Machine-learning estimates, not calculations

According to ML-estimated HSE06, a Ca_Ga substitution paired with substitutional chlorine on the arsenic sublattice in cubic GaAs has a charge-conserving binding energy for Ca_Ga(-1) + Cl_As(+2) → Ca_Ga–Cl_As(+1) of 1.29 eV. At the ML-predicted HSE06 level, a complex of Ba at a Zr site and Lu replacing a Zr atom in monoclinic ZrO2 (space group P21/c) shows a binding energy for E_F pinned at mid-gap of -0.25 eV. According to surrogate HSE06, P on N's site next to Sr on Ga's site in wurtzite GaN has an energy gain upon P_N(0) + Sr_Ga(0) → P_N–Sr_Ga(0) of 0.08 eV. According to surrogate HSE06, substitutional Na on the Al sublattice next to an extra, interstitial N atom in w-AlN has a binding energy (positive if they attract) (between neutral defects) of 3.25 eV. According to estimated HSE06, one W atom in place of a host In atom adjacent to P substituting for O in bixbyite In2O3 has a binding energy (positive if they attract) (between neutral defects) of 2.52 eV. At the ML-predicted HSE06 level, the 1NN complex of Pd substituting for Si with one Cu atom in an interstitial position in silicon shows a binding energy (Fermi level at mid-gap) of 0.59 eV. At the ML-estimated HSE06 level, Fe on Hf's site next to Sc on Hf's site in monoclinic HfO2 shows a binding energy of the pair in charge state -2 of -0.17 eV. According to estimated HSE06, Te on Se's site next to interstitial H in cubic ZnSe has a binding energy of the pair in charge state -1 of 0.25 eV. According to ML-predicted HSE06, the Ga_Al-Li_Al complex in rhombohedral LaAlO3 has an association energy for Ga_Al(0) + Li_Al(+2) → Ga_Al–Li_Al(+2) of 0.11 eV. At the ML-estimated HSE06 level, the Mg_Ga-Mo_Ga pair in beta-Ga2O3 (space group C2/m) shows a binding energy, neutral complex from neutral partners of 2.84 eV. According to ML-HSE06, Cl on the C sublattice as a nearest neighbour of Sc substituting for Si in 4H-SiC has a neutral binding energy of 3.44 eV. According to ML-estimated HSE06, the Sb_Zn-Ta_Zn pair in InGaZnO4 (space group P2/m) (an ordered alloy) has a Fermi-level-dependent binding energy at the valence band's top of -2.12 eV.